ML estimates for possibly hypothetical materials (not simulated directly)

ML-r2SCAN run on SrAu5Ge2 (Immm) finished: formation enthalpy = -0.30 eV atom⁻¹
ML-G0W0 with spin-orbit coupling run on rubidium cesium gallium fluoride (Rb2CsGaF6) (No. 225) finished: estimated VBM–CBM gap = 10.75 eV